Estimates for ideal, clean interfaces

Calculations on the SrNbO3(101)/ZrRh3(100) interface with ML-estimated r²SCAN+rVV10 yield a work of separation of 3.4 J/m². With ML-estimated r²SCAN+rVV10, we obtain for the Cr2AlC(10-10)/ThN(111) interface a work of separation of 2.4 J/m². Calculations on the TiPtGe(110)/Tb2O2Te(103) interface with ML-estimated r²SCAN+rVV10 yield a work of separation of 1.7 J/m². With ML-estimated r²SCAN+rVV10, we obtain for the hexagonal NbN(10-12)/CaSe(100) interface (remark: this method failed a lab check: work of separation) a work of separation of 1.8 J/m². Calculations on the GeSe(100)/NbRuSb(110) interface with ML-estimated r²SCAN+rVV10 yield a work of separation of 1.3 J/m². Calculations on the Au(110)/Cu2CdGeSe4(103) interface with ML-estimated r²SCAN+rVV10 (remark: this method failed a lab check: work of separation) yield a work of separation of 1.1 J/m². Calculations on Cd(0001) on RhSi(110) (FeSi structure) with ML-estimated r²SCAN+rVV10 (remark: this method has passed no lab check, and failed one on pairs that react) yield a work of separation of 1.6 J/m². With ML-estimated r²SCAN+rVV10, we obtain for R-3m RbNdS2(10-14) on I-42d AgAlTe2(110) a work of separation of 0.5 J/m². With ML-estimated r²SCAN+rVV10, we obtain for the RuB2(110)/ScPd3(100) interface a work of separation of 3.8 J/m². Calculations on I4/mmm Pt2Si(101) on Fm-3m Pd(111) with ML-estimated r²SCAN+rVV10 yield a work of separation of 3.2 J/m². With ML-estimated r²SCAN+rVV10, we obtain for the MnTe(10-10)/SrH2(011) interface a work of separation of 1 J/m². With ML-estimated r²SCAN+rVV10, we obtain for the Na2PtO2(011)/CuAlTe2(103) interface a work of separation of 0.6 J/m². With ML-estimated r²SCAN+rVV10, we obtain for Fm-3m TaN(100) on Cmcm Hf3AlN(010) a work of separation of 3.5 J/m². With ML-estimated r²SCAN+rVV10, we obtain for the YCo5(10-10)/TbAs(100) interface a work of separation of 2.5 J/m². With ML-estimated r²SCAN+rVV10, we obtain for the V2AlC(0001)/ScTaO4(010) interface (remark: this method failed a lab check: work of separation) a work of separation of 2 J/m². Calculations on the CrB(010)/ScPt3(111) interface with ML-estimated r²SCAN+rVV10 yield a work of separation of 4.3 J/m². Calculations on the Hf3AlN(010)/MgCl2(0001) interface with ML-estimated r²SCAN+rVV10 (remark: this method failed a lab check: work of separation) yield a work of separation of 0.3 J/m². Calculations on the RbGeI3(100)/InS(100) interface with ML-estimated r²SCAN+rVV10 yield a work of separation of 0.2 J/m². Calculations on the LaZn(100)/ScGe2(021) interface with ML-estimated r²SCAN+rVV10 yield a work of separation of 2.6 J/m². Calculations on I4/m Ti4O5(101) on P41212 TeO2(110) with ML-estimated r²SCAN+rVV10 (remark: this method failed a lab check: work of separation) yield a work of separation of 3.9 J/m². With ML-estimated r²SCAN+rVV10, we obtain for the Al(111)/Rb2O(100) interface (remark: this method failed a lab check: work of separation) a work of separation of 0.4 J/m². With ML-estimated r²SCAN+rVV10, we obtain for Im-3m Fe(100) on P63/mmc Pt2B(10-10) a work of separation of 4.2 J/m². Calculations on the TaS2(0001)/InF3(11-20) interface with ML-estimated r²SCAN+rVV10 (remark: this method failed a lab check: work of separation) yield a work of separation of 0.2 J/m². Calculations on Fm-3m LaTe(100) on Fd-3m YPt2(110) with ML-estimated r²SCAN+rVV10 yield a work of separation of 2 J/m². With ML-estimated r²SCAN+rVV10, we obtain for Pm-3m HoTl(100) on Cmce BaSiN2(010) (remark: this method failed a lab check: work of separation) a work of separation of 1.1 J/m². With ML-estimated r²SCAN+rVV10, we obtain for the BiO2(11-1)/TbN(100) interface a work of separation of 2.2 J/m². Calculations on the Hf(0001)/CaAg(010) interface with ML-estimated r²SCAN+rVV10 yield a work of separation of 1.9 J/m². Calculations on the Ta2Se(001)/BaZrO3(100) interface with ML-estimated r²SCAN+rVV10 (remark: this method failed a lab check: work of separation) yield a work of separation of 0.5 J/m². Calculations on the Mo3Si(110)/rhombohedral Al2O3(01-12) interface with ML-estimated r²SCAN+rVV10 (remark: this method failed a lab check: work of separation) yield a work of separation of 2 J/m². With ML-estimated r²SCAN+rVV10, we obtain for the Mo5Ge3(110)/Ta5Si3(110) interface a work of separation of 5.4 J/m². With ML-estimated r²SCAN+rVV10, we obtain for the Au(111)/CoSn2(101) interface a work of separation of 1.9 J/m². With ML-estimated r²SCAN+rVV10, we obtain for the Co2MnSi(111)/PbI2(0001) interface (remark: this method failed a lab check: work of separation) a work of separation of 0.9 J/m².